Surrogate-model predictions

monoclinic TaTe2(20-1) covered by hexagonal Ru(10-11)
functional: ML-predicted r²SCAN+rVV10
W_sep: 1.95 J/m²

cubic ZrMo2(111) covered by C15 ZrW2(111)
functional: ML-predicted r²SCAN+rVV10
W_sep: 6.68 J/m²

bcc W(110) covered by hexagonal WN(0001)
functional: ML-predicted r²SCAN+rVV10
W_sep: 7.39 J/m²

hexagonal WC(10-11) covered by monoclinic Ta2Te3(20-1)
functional: ML-predicted r²SCAN+rVV10
W_sep: 1.34 J/m²